Estimates, from a fitted model

# ML-estimated band gap [electron volts]; ML-estimated bulk modulus [GPa]
ZnGeAlN3, 3.78 186
Ni0.06Mn0.94PSe3, 2.16 32.5
Al4NaK3Si3Se14, 3.29 21.1
Ag2GaCrS4, 1.65 65
AuLaCa2O5, 2.58 118
Cu2Tb10Br15, 1.05 30.0
RuYNO2 (space group Pnma), 0.44 180
P1.94As0.06O5, 6.08 42.4